Surrogate-model predictions

Calculations on In hopping between interstitial positions in 3C-SiC (triply positive) with estimated DFT-HSE06 yield a migration barrier of 2.93 eV.